Estimates for ideal, clean interfaces

We ran estimated r2SCAN+rVV10 on Ir(001) on Bi2O3(−101) (bismite structure) (remark: this method failed a lab check: a work of adhesion's change between two substrates) and found that its interfacial work of separation is 1.61 J/m^2.
We ran estimated r2SCAN+rVV10 on PtGe(001) on top of Ti(0001) and found that its interfacial work of separation is 3.79 J/m^2.
When Fm-3m YN(100) on Ibam Ba2ZnSb2(010) is calculated with estimated r2SCAN+rVV10, the interfacial work of separation is 0.55 J/m^2.
We ran estimated r2SCAN+rVV10 on Zr2Si(001) on top of AgLaOS(001) (remark: this method failed a lab check: work of separation) and found that its interfacial work of separation is 2.47 J/m^2.
We ran estimated r2SCAN+rVV10 on NbRh3(111) on top of MnIr(101) and found that its interfacial work of separation is 5.08 J/m^2.
We ran estimated r2SCAN+rVV10 on GaP(111)A on top of Si(111) and found that its interfacial work of separation is 2.03 J/m^2.
When MnPt(001) on top of Pd13Te3(100) is calculated with estimated r2SCAN+rVV10, the interfacial work of separation is 3.47 J/m^2.
When Cc Cu2GeS3(010) on F-43m ScNiBi(110) is calculated with estimated r2SCAN+rVV10, the interfacial work of separation is 1.72 J/m^2.